Surrogate-model predictions

3C-CSi, diffusion of C-site Cd via C vacancies, 2+ charge state | ML-estimated DFT-r2SCAN | migration barrier 5.42 eV
tetragonal O2Zr, W diffusing interstitially, 2+ charge state | ML-estimated DFT-HSE06 | migration barrier 2.3 eV